RbTcF8 (P4/nmm) | ML-r²SCAN | estimated band gap: 1.22 eV
tetragonal Ba3Sc2S7 (No. 139) | ML-r2SCAN+rVV10 | estimated band gap: 0.00 eV
monoclinic Ba5Sr3Ca2P5I5 (No. 12) | ML-r2SCAN+rVV10 | estimated band gap: 1.44 eV
orthorhombic Ga4Co3Au (No. 25) | ML-r²SCAN | estimated band gap: 0.00 eV